Surrogate-model predictions

diamond cubic Si, Li_i interstitial beside S on the Si site by surrogate HSE06 → complex binding energy for total charge 0 0.78 eV
rutile SnO2, nearest-neighbor pair of Sc replacing a Sn atom and In at a Sn site by ML-estimated HSE06 (remark: shallow levels aren't counted) → +1/0 level, VBM-referenced 0.41 eV
Al2O3, Ta interstitial carrying total charge +5, θ-phase by estimated r2SCAN → hopping barrier for long-range diffusion 2.33 eV
monoclinic HfO2, Sn substituting for Hf as a nearest neighbour of a single Na interstitial by ML-estimated HSE06 (remark: shallow levels aren't counted) → +1/-1 transition level relative to the CBM (downward) 1.43 eV
α-quartz SiO2, substitutional Li on the Si site in the first coordination shell of interstitial Cu by surrogate HSE06 → binding energy (positive if they attract) (Li_Si(-2) + Cu_i(+1) → Li_Si–Cu_i(-1)) 3.93 eV
InGaZnO4 [P2/m], Nb_In substitution paired with a missing indium atom, an ordered alloy by ML-HSE06 → energy lowering upon pairing, Nb_In(+2) + v_In(-3) → Nb_In–v_In(-1) 2.56 eV
cubic BAs, extra, interstitial Cu atom beside a C atom occupying a B site by surrogate HSE06 (remark: shallow levels aren't counted) → ε(+2/+1) referenced to the valence band edge 0.6 eV
h-BN [P63/mmc], C_N-Si_N pair by estimated HSE06 → binding energy (positive if they attract) (C_N(-1) + Si_N(-1) → C_N–Si_N(-2)) -0.75 eV
fluorite CeO2, 1NN complex of the Fe_Ce substitutional defect with one Nb atom in place of a host Ce atom by ML-predicted HSE06 → binding energy of the 0 complex 0.44 eV
fluorite CaF2, -2 state of Be_Ca + V_Ca complex by estimated r2SCAN → hopping barrier for long-range diffusion 1.34 eV
zinc-blende GaSb, bromine replacing an antimony atom next to carbon replacing a gallium atom by estimated HSE06 (remark: shallow levels aren't counted) → 0/-1 thermodynamic level (from VBM) 0.69 eV
2H-WSe2 [P63/mmc], La on W's site next to interstitial Cl by ML-predicted HSE06 (remark: shallow levels aren't counted) → ε(0/-1) above the valence band maximum 0.64 eV
β-Ga2O3 [C2/m], Cl on O's site next to P on O's site by ML-HSE06 → fixed-charge binding energy for Cl_O(+1) + P_O(+3) → Cl_O–P_O(+4) -0.68 eV
bixbyite In2O3, C_O-Se_O pair by surrogate HSE06 (remark: shallow levels aren't counted) → transition level above valence band (+8/+6) 0.03 eV
rhombohedral LaAlO3 [R-3c], B at a site normally held by Al directly beside a single Ge atom replacing Al by ML-estimated HSE06 → binding energy (positive if they attract) (between neutral defects) 0.17 eV
rutile TiO2, -6 state of the Be_Ti-V_Ti pair by estimated r2SCAN → migration barrier 1.47 eV
zinc-blende GaAs, As_Ga-Li_Ga pair by ML-estimated HSE06 → binding energy of the neutral pair 2.24 eV
Hf0.5Zr0.5O2 in hafnia's polar orthorhombic form, with Hf and Zr in alternate (001) planes, Br on O's site next to Na on Zr's site by surrogate HSE06 (remark: shallow levels aren't counted) → transition level above valence band (-2/-4) 5.4 eV
C [Fd-3m], Sn_C-W_C complex by ML-HSE06 (remark: shallow levels aren't counted) → +2/+1 level relative to the VBM 2.3 eV
In0.5Ga0.5As, with In and Ga in alternate (001) planes (the real alloy is mostly random), Na_Ga-Ni_Ga complex by ML-HSE06 → binding energy of the -2 complex -0.07 eV
wurtzite AlN, C_Al with a neighbouring V_Al carrying total charge -2 by ML-r2SCAN → migration enthalpy 2.99 eV
4H-SiC [P63mc], Ag_Si-N_C pair by ML-predicted HSE06 → binding energy for all-neutral constituents 3.75 eV
Si2N2O [Cmc21], Zr on Si's site next to interstitial K by estimated HSE06 (remark: shallow levels aren't counted) → E_C − ε(+1/0) 1.88 eV
quartz-type GeO2, Ta substituting for Ge in the first coordination shell of one P atom in place of a host Ge atom by estimated HSE06 (remark: shallow levels aren't counted) → +2/+1 level, VBM-referenced 4.28 eV
ZnSe [F-43m], W migration by the interstitial mechanism, zinc-blende, charge +2 by surrogate HSE06 → migration energy 1.25 eV
zinc-blende GaP, Ni in interstitial configuration in the +2 charge state by ML-predicted r2SCAN → migration energy 0.81 eV
zinc-blende ZnS [F-43m], Be substituting for Zn immediately neighbouring the O-on-S substitution by surrogate HSE06 (remark: shallow levels aren't counted) → E_C − ε(+1/0) 3.15 eV
AlAs [F-43m], interstitial W diffusion, zinc-blende, charge +3 by estimated HSE06 → migration barrier 1.82 eV
YF3 [Pnma], interstitially diffusing Zr [+2], orthorhombic by ML-estimated r2SCAN → migration barrier 1.63 eV
bulk 2H-MoS2, Be atom occupying a Mo site paired with Te substituting for S by ML-HSE06 (remark: shallow levels aren't counted) → charge transition level (-1/-2) below the conduction band minimum 0.62 eV
baddeleyite (ZrO2), single Ca atom replacing Zr in the first coordination shell of the In-on-Zr substitution by surrogate HSE06 → binding energy (positive if they attract) (Ca_Zr(-2) + In_Zr(-1) → Ca_Zr–In_Zr(-3)) -0.27 eV
wurtzite GaN, Cd on Ga's site next to Si on N's site by ML-predicted HSE06 (remark: shallow levels aren't counted) → thermodynamic -1/-2 level above the valence band 2.41 eV